Estimated by a model fitted to DFT

{"compound": "hexagonal NiSb(10-10)/rutile RuO2(110) interface", "method": "ML-predicted r²SCAN+rVV10", "work of separation [J m⁻²]": 1.15}
{"compound": "orthorhombic Pd2B(101)/orthorhombic LaFeO3(100) interface", "method": "ML-predicted r²SCAN+rVV10", "remark": "this method failed a lab check: work of separation", "work of separation [J m⁻²]": 1.12}
{"compound": "face-centered cubic Ag(110)/A15 Nb3Au(100) interface", "method": "ML-predicted r²SCAN+rVV10", "work of separation [J m⁻²]": 2.92}
{"compound": "Pm-3m YZn(100) on Pm-3m PdCu3(110)", "method": "ML-predicted r²SCAN+rVV10", "work of separation [J m⁻²]": 4.05}
{"compound": "P63/mmc Dy(10-10) on R-3m KYS2(10-14)", "method": "ML-predicted r²SCAN+rVV10", "remark": "this method failed a lab check: work of separation", "work of separation [J m⁻²]": 0.94}
{"compound": "Pm-3m HfRu(110) on Pnma SrCaGe(100)", "method": "ML-predicted r²SCAN+rVV10", "remark": "this method failed a lab check: work of separation", "work of separation [J m⁻²]": 1.59}
{"compound": "hexagonal C(0001)/TiSi2(111) (Fddd) interface", "method": "ML-predicted r²SCAN+rVV10", "work of separation [J m⁻²]": 0.3}
{"compound": "P63/mmc Ru(10-11) on Cmcm BaPdS2(010)", "method": "ML-predicted r²SCAN+rVV10", "remark": "this method failed a lab check: work of separation", "work of separation [J m⁻²]": 2.13}
{"compound": "perovskite GdScO3(100)/rhombohedral AgScO2(0001) interface", "method": "ML-predicted r²SCAN+rVV10", "work of separation [J m⁻²]": 0.99}
{"compound": "rhombohedral Bi2Te2S(0001)/trigonal SrGeTeO6(11-22) interface", "method": "ML-predicted r²SCAN+rVV10", "work of separation [J m⁻²]": 0.29}
{"compound": "AlB2-type YSi2(10-10)/CsCl-type TlCl(100) interface", "method": "ML-predicted r²SCAN+rVV10", "remark": "this method failed a lab check: work of separation", "work of separation [J m⁻²]": 0.28}
{"compound": "tetragonal TaO2(110)/tetragonal W2B(211) interface", "method": "ML-predicted r²SCAN+rVV10", "work of separation [J m⁻²]": 2.5}
{"compound": "I4/mcm AgAuF4(110) on Fd-3m La2Hf2O7(110)", "method": "ML-predicted r²SCAN+rVV10", "work of separation [J m⁻²]": 0.85}
{"compound": "rhombohedral LaCuO3(10-14)/trigonal Er2O2Se(01-11) interface", "method": "ML-predicted r²SCAN+rVV10", "remark": "this method failed a lab check: work of separation", "work of separation [J m⁻²]": 1.16}
{"compound": "K(110)/rock salt-type NbN(001)", "method": "ML-predicted r²SCAN+rVV10", "remark": "this method has passed no lab check, and failed one on pairs that react", "work of separation [J m⁻²]": 0.65}
{"compound": "γ-Sr2GeSe4(100)/cubic AlP(110) interface", "method": "ML-predicted r²SCAN+rVV10", "work of separation [J m⁻²]": 0.61}
{"compound": "Rh(111) on Mo-ended Mo3Si(001) (A15 structure)", "method": "ML-predicted r²SCAN+rVV10", "remark": "this method has passed no lab check, and failed one on pairs that react", "work of separation [J m⁻²]": 4.37}
{"compound": "orthorhombic ScGe(111)/hexagonal CdS(10-10) interface", "method": "ML-predicted r²SCAN+rVV10", "remark": "this method failed a lab check: work of separation", "work of separation [J m⁻²]": 0.93}
{"compound": "cubic LaPt2(110)/orthorhombic ScGe2(010) interface", "method": "ML-predicted r²SCAN+rVV10", "work of separation [J m⁻²]": 2.88}
{"compound": "TiSi2(001) (Fddd)/rhombohedral CrBr3(0001) interface", "method": "ML-predicted r²SCAN+rVV10", "remark": "this method failed a lab check: work of separation", "work of separation [J m⁻²]": 0.44}
{"compound": "tetragonal Hf3Ge2(100)/cubic TiRu(111) interface", "method": "ML-predicted r²SCAN+rVV10", "work of separation [J m⁻²]": 4.52}
{"compound": "hexagonal Zn(0001)/orthorhombic Sr2Ta2O7(010) interface", "method": "ML-predicted r²SCAN+rVV10", "remark": "this method failed a lab check: work of separation", "work of separation [J m⁻²]": 0.52}
{"compound": "Ni(111) on MoSi-ended Mo3Si(001) (A15 structure)", "method": "ML-predicted r²SCAN+rVV10", "remark": "this method has passed no lab check, and failed one on pairs that react", "work of separation [J m⁻²]": 4.62}
{"compound": "R-3m RbHoSe2(0001) on Cmm2 V2MoO8(010)", "method": "ML-predicted r²SCAN+rVV10", "work of separation [J m⁻²]": 0.56}